β-In0.25Ga1.75O3/β-Al0.25In0.5Ga1.25O3 heterostructure (substrate: β-In0.25Ga1.75O3(010)) by an ML model of a dielectric-dependent hybrid+SOC (remark: this method failed a lab check) -> electron barrier from the first layer into the second -0.03 eV
AgNbO3/K0.5Na0.5SbO3 heterostructure (substrate: KTaO3(001)) by an ML model of a dielectric-dependent hybrid+SOC (remark: this method failed a lab check) -> electron barrier from the first layer into the second -1.43 eV
SrSn0.75Ge0.25O3/K0.5Ag0.5Ta0.75Sb0.25O3 on SrTiO3(001) by an ML model of a dielectric-dependent hybrid+SOC (remark: this method failed a lab check) -> electron barrier from the first layer into the second 0.09 eV
Ba0.5Pb0.5Zr0.5Ti0.5O3/CaHf0.5Ti0.5O3 on SrTiO3(001) by an ML model of a dielectric-dependent hybrid+SOC (remark: this method failed a lab check) -> electron barrier from the first layer into the second 0.57 eV
Ba0.5Pb0.5ZrO3/SrZr0.75Sn0.25O3 heterostructure (substrate: SrSnO3(001)) by an ML model of a dielectric-dependent hybrid+SOC (remark: this method failed a lab check) -> electron barrier from the first layer into the second 1.14 eV
PbZr0.75Sn0.25O3/LaIn0.25Lu0.75O3 heterostructure (substrate: Sr0.5Ca0.5HfO3(001)) by an ML model of a dielectric-dependent hybrid+SOC (remark: this method failed a lab check) -> electron barrier from the first layer into the second 2.73 eV
β-Al1.5In0.5O3/β-In0.25Ga1.75O3 heterostructure (substrate: β-Al0.75Ga1.25O3(010)) by an ML model of a dielectric-dependent hybrid+SOC (remark: this method failed a lab check) -> electron barrier from the first layer into the second -1.06 eV
Ba0.5Sr0.5ZrO3/Sr0.5Ca0.5ZrO3 heterostructure (substrate: LaLuO3(001)) by an ML model of a dielectric-dependent hybrid+SOC (remark: this method failed a lab check) -> electron barrier from the first layer into the second 0.32 eV